Estimated by a model fitted to DFT

Task: estimate the ML-estimated r2SCAN+rVV10 result for the LiBr(100)/NaCl(100) interface.
Answer: work of separation 0.47 J/m²

Q: What does ML-estimated r2SCAN+rVV10 give for the Pd13Te3(111)/LaNi2(111) interface?
A: The work of separation is 3.19 J/m².